{"compound": "HfTa(PO₄)₃", "space_group": "R3c", "method": "ML-r²SCAN", "in-plane (ab) electron effective mass [m_0]": 4}
{"compound": "GdSeI", "space_group": "Pmmn", "method": "ML-r²SCAN+rVV10", "mh* (∥ c) [m_0]": 2.7}
{"compound": "Zn₁₆Si₇SnS₃₂(102) slab", "space_group": "I-42m", "system": "from the bulk band edges", "method": "ML-r²SCAN+rVV10", "electron affinity [eV]": 4.2}
{"compound": "Mg2SbGa", "space_group": "P-3", "method": "ML-r²SCAN", "localised surface plasmon Q factor (−ε1/ε2) for 633 nm light": 0.0}
{"compound": "CuZnMnSbSe₄", "space_group": "I-4", "method": "ML-r²SCAN+rVV10", "crystal binding energy relative to isolated atoms [eV/atom]": 3.4}
{"compound": "Sb₄ZnIn₇", "space_group": "P-3m1", "method": "ML-r²SCAN", "remark": "probably metallic, and in good metals electrons carry most of the heat", "minimum lattice thermal conductivity [W m-1 K-1]": 0.36}
{"compound": "Sc3Fe2Al9", "space_group": "Immm", "method": "ML-r²SCAN", "spectral reflectance R(λ) at 650 nm [%]": 55}
{"compound": "NbMoCo₆", "space_group": "Pmm2", "method": "ML-r²SCAN", "DOS spin polarization at EF [%]": -17}
{"compound": "F-43m CuBr(110) on Fm-3m Ba2MgWO6(110)", "method": "ML-r²SCAN+rVV10", "interface dipole Δ [eV]": 1.2}
{"compound": "Na₂TeBr₂F₄", "space_group": "P-1", "method": "ML-r²SCAN+rVV10", "energy of zero-point lattice vibrations [meV/atom]": 36}
{"compound": "BaHg2CoF8", "space_group": "P2/m", "method": "ML-r²SCAN+U and HSE06", "frequency of the strongest IR mode [cm-1]": 292}
{"compound": "YSc₇O₁₂", "space_group": "Pbcn", "method": "ML-r²SCAN", "rate of change of the band gap with pressure [meV/GPa]": 10}